Estimated by a model fitted to DFT

## SiC (space group P63mc), Bi migration by the vacancy mechanism, 4H, on C's site, paired with a vacancy of C, charge +1
ML-estimated r²SCAN results
migration barrier: 5.66 eV

## gallium(III) antimonide, F interstitial migration, -1 charge state
estimated r²SCAN results
migration barrier: 0.97 eV